A fitted model's guesses for materials that may not exist:

[ML-r2SCAN+U+rVV10 shifted to the HSE06 gap] titanium oxydifluoride in #12: onset of direct absorption at 1 per μm = 5.08 eV